Estimates, from a fitted model

For each compound: ML-estimated S-wave velocity [km/s]; ML-estimated atomic volume [Å³]
Ge$_{0.1}$Si$_{0.9}$C$_{1.017}$B$_{0.015}$ = 7.2, 10.56
Cu$_{0.3}$Ag$_{0.7}$InTe$_{2}$ = 1.62, 31.7
Sc4V2O11 = 3.98, 11.90
Cu$_{2}$Ga$_{0.04}$Ge$_{0.96}$Se$_{3}$ = 2.03, 21.7
Zn2Si0.7663Ge0.0237Sn0.2Sb0.01 = 2.78, 17.75
AgLaTe$_{2}$ = 1.76, 30.2
Nb$_{2}$GeS = 3.16, 16.60
CaTmI$_{5}$ = 1.29, 41.7
ZrAg$_{2}$ = 2.11, 18.51
Li$_{2}$Na$_{4}$Zn$_{2}$O$_{5}$ = 3.20, 12.28
Zn3K = 2.01, 22.9
Si$_{0.8}$Ge$_{0.2}$C$_{1.017}$B$_{0.015}$ = 7.0, 10.65
Y$_{2}$O$_{2.85}$S$_{0.15}$ (Ia$\bar{3}$) = 3.69, 15.16
EuSbCo = 2.14, 23.6
TiZnSb$_{2}$Pt$_{2}$ (F$\bar{4}$3m) = 2.15, 19.69
EuBaAg$_{2}$P$_{2}$ = 2.30, 24.1
Sr$_{7}$Sn$_{3}$Pb$_{2}$O$_{17}$ = 3.20, 14.32
Zr2AlN = 4.15, 16.01
SnSi3S4 = 2.50, 21.9